Machine-learning estimates for possibly hypothetical materials (not first-principles results)

## VCrPdSi (space group P31m)
ML-r²SCAN results
stiffness coefficient c$_{11}$: 248 GPa

## RhNpClF4 (space group Pm)
ML-r2SCAN shifted to the HSE06 gap results
optical absorption coefficient for vertical transitions at a wavelength of 589 nm: 0.1 per μm